Machine-learning estimates, not calculations

PtIn2(110) [Fm-3m]/TiO2(110) [P42/mnm]; ML-r2SCAN+rVV10 (remark: this method failed a lab check: work of separation); interface separation energy: 1 J m-2
Rh(111) [Fm-3m]/NdS(100) [Fm-3m]; ML-r2SCAN+rVV10; interface separation energy: 2.8 J m-2
Ni3Sn4(20-1) [C2/m]/Th(100) [Fm-3m]; ML-r2SCAN+rVV10; interface separation energy: 2.8 J m-2
Ag(001) bonded to 4H-type SiC(10−10); ML-r2SCAN+rVV10 (remark: this method failed its lab check); work of interfacial separation per unit area: 2.1 J m-2
Fm-3m ZrB12(110) on F-43m CdS(110); ML-r2SCAN+rVV10 (remark: this method failed a lab check: work of separation); interface separation energy: 1.6 J m-2
Fe3Al2Si4(021) [Cmcm]/TbMg(110) [Pm-3m]; ML-r2SCAN+rVV10; interface separation energy: 2.7 J m-2
PdSb2(110) [Pa-3]/Cu2CdSnTe4(001) [I-42m]; ML-r2SCAN+rVV10 (remark: this method failed a lab check: work of separation); interface separation energy: 0.8 J m-2
As(0001) [R-3m]/NbIr(110) [P4/mmm]; ML-r2SCAN+rVV10; interface separation energy: 2.7 J m-2